tetragonal PtRu2Ta in P4/mmm by ML-PBEsol + spin-orbit coupling => room-temperature resistivity 12.9 micro-ohm cm
monoclinic BaBi12Sr2Te21 in Cm by ML-r2SCAN+rVV10 => average electron effective mass 0.252 mₑ
triclinic OsS4Tc in P-1 by ML-r2SCAN+rVV10 => average electron effective mass 1.32 mₑ
rhombohedral Hg5Pd21Si26Zr26 in R3, point defect V(Zr)^{0}, Zr-rich by ML-DFT (r2SCAN) => defect formation enthalpy ΔHf 1.66 eV